Every entry in this file is a machine-learned estimate of what the listed functional would return, not a calculated or measured result. Some random noise has been added.

At the estimated r2SCAN level, the interface segregation energy (lowest-energy interface site minus semiconductor bulk site) for the Ni_i defect at the Pt3Sn (relaxed from COD 1523555)/Si(001) interface (remark: an idealized interface) is -1.7 eV.
Evaluating the relaxed adhesion energy (work per area to split the interface, minimized over which surface keeps the impurity) for a film of TiN(001) on HfSi(111) (FeB structure) with F at 0.36 monolayer coverage at the interface (remark: this method has passed no lab check, and failed one on pairs that react) with estimated r2SCAN+rVV10 gives about 1.2 J/m².
The estimated r2SCAN result for the best-site segregation energy of one Na atom in an interstitial position at the junction of ZrW2 (relaxed from COD 1540828) and Si(110) (remark: an idealized interface) is about -2.1 eV.
We report the estimated r2SCAN segregation energy for the Ru_i defect sitting between the MoSi2 film and the Ge(110) surface (remark: an idealized interface) as about -2.36 eV.
Turning to As substituting for Ge located at the Ge(001)/Sc3Si5 boundary (remark: an idealized interface), the estimated r2SCAN interface segregation energy (referenced to the dopant inside the semiconductor, negative if the best interface site attracts it) amounts to -1.57 eV.
Estimated HSE06 | the Sc vacancy with the Ru_i defect as its nearest neighbour in bixbyite Sc2O3 | binding energy (separated minus paired, all defects neutral) | about 8.4 eV
For a pair of adjacent defects in orthorhombic Si2N2O comprising a vacant O site and Co occupying one N site, the binding energy (drop in energy from two distant neutral defects to one neutral pair) expected from estimated HSE06 is 2.2 eV.
What does estimated HSE06 give for the neutral-state binding energy of Fe occupying one Ti site and the P_O substitutional defect on neighbouring sites in rutile TiO2? 3.4 eV.
